The numbers that follow are not calculations or measurements: all are machine-learned estimates of what the specified method would give. Some random noise has been added.

Note that the ML-estimated r2SCAN segregation energy (dopant energy at the best interface site minus that inside the semiconductor) for a single Ta interstitial at the junction of SrGe and Si(110) (remark: an idealized interface) is -1.5 eV.
Within ML-estimated r2SCAN, the interface segregation energy for vanadium at an interstitial site sitting between the Sb film and the SiGe(110) surface (remark: an idealized interface) comes to -0.7 eV.
In the ML-estimated r2SCAN description of the RhGe (MnP type)/Si(001) heterointerface hosting Sb occupying one Si site (remark: an idealized interface), the bulk-to-interface segregation energy is about -0.65 eV.
Next is the ScIr2 (relaxed from COD 2310175)/SiGe(110) heterointerface hosting one Mo atom in an interstitial position (remark: an idealized interface), where ML-estimated r2SCAN puts the solute segregation energy (energy with the dopant at its preferred interface site less that with it in the semiconductor) at about -1.7 eV.
The predicted segregation energy (minimum dopant energy over interface sites minus its energy within the semiconductor) for an extra Ti atom between lattice sites at the buried interface of amorphous Ti0.8Si0.2O2-covered SiGe(001) (remark: an idealized interface; a learned potential made the glass), using ML-estimated r2SCAN, is -3.9 eV.
For the dopant segregation energy (best interface site relative to the semiconductor interior, negative if the interface is preferred) of the Li (bcc)/Ge(001) heterointerface hosting the Pt interstitial (remark: an idealized interface), ML-estimated r2SCAN yields about -1.83 eV.
The table lists the ML-estimated r2SCAN segregation energy (best interface site versus semiconductor bulk, negative values favour pile-up) for GdSi2 (ThSi2 type) on Si(110) with Ga at a site normally held by Si at the interface (remark: an idealized interface) as about -0.9 eV.
Within ML-estimated r2SCAN, the best-site segregation energy for interstitial Li at the SiGe(001) face beneath a layer of TiSb (remark: an idealized interface) comes to about -0.7 eV.
Our ML-estimated r2SCAN estimate of the minimum segregation energy (interface minus semiconductor interior, at the most favourable site) for Si on the Ge sublattice at the interface of Ge(001) with an overlayer of CoSi (remark: an idealized interface) is -0.2 eV.
System: an interface between Pb (fcc) and Ge(001) containing interstitial Zr (remark: an idealized interface); functional: ML-estimated r2SCAN; interface segregation energy (referenced to the dopant inside the semiconductor, negative if the best interface site attracts it): about -1.7 eV.
The ML-estimated r2SCAN segregation energy (energy change on moving the dopant from inside the semiconductor to its most stable interface site) for one W atom in an interstitial position at the amorphous Dy2O3/SiGe(001) interface (remark: an idealized interface; a learned potential made the glass) is -3.02 eV.
In ML-estimated r2SCAN, the minimum segregation energy (interface minus semiconductor interior, at the most favourable site) associated with an interface between TiIr and Si(110) containing the Hf_i defect (remark: an idealized interface) is -2.2 eV.
For Se on a host lattice site at the interface that Si(001) forms with amorphous Ta0.7Ga0.3O2.2 (remark: an idealized interface; a learned potential made the glass), the minimum segregation energy (interface minus semiconductor interior, at the most favourable site) at the ML-estimated r2SCAN level of theory is -1.0 eV.
The ML-estimated r2SCAN functional places the segregation energy (final minus initial energy as the dopant leaves the semiconductor interior for the best interface site) for N substituting for Ge in the interfacial region of Bi/Ge(111) (remark: an idealized interface) at -0.96 eV.
